1. ordered Cd0.5Zn0.5Se0.25S0.75 [C2]: ML-HSE06 estimated electronic band gap 2.4 eV
2. BMgSn2 [P4/mmm]: ML-HSE06 estimated electronic band gap 0.0 eV
3. CeFe2GdO6 [Imm2]: ML-HSE06 estimated electronic band gap 1.5 eV
4. Ca3Cl8Na2 [C2/m]: ML-HSE06 estimated electronic band gap 6.9 eV